Approximate values from a learned model for materials that may not exist (not calculations)

- Si(100) covered by VIr, with Se segregation: ML-r2SCAN with HSE06 band edges (remark: this method failed a lab check) electron barrier 0.47 eV
- Si(110) covered by LaSe, with P segregation: ML-r2SCAN with HSE06 band edges (remark: this method failed a lab check) electron barrier 0.59 eV
- 6H-SiC(000-1) covered by Y₃Si₅: ML-r2SCAN with HSE06 band edges (remark: this method failed a lab check) electron barrier 1.81 eV
- Cd₂SeTe(110) covered by Be₄B: ML-r2SCAN with HSE06 band edges (remark: this method failed a lab check) electron barrier -0.35 eV
- AlGaN₂(000-1) covered by Hf₂Ga₃: ML-r2SCAN with HSE06 band edges (remark: this method failed a lab check) electron barrier 2.00 eV
- c-BN(001) covered by La: ML-r2SCAN with HSE06 band edges (remark: this method failed a lab check) electron barrier 3.59 eV
- Cd₂SeTe(110) covered by NbC: ML-r2SCAN with HSE06 band edges (remark: this method failed a lab check) electron barrier -0.20 eV
- GaP(100) covered by VB: ML-r2SCAN with HSE06 band edges (remark: this method failed a lab check) electron barrier 1.13 eV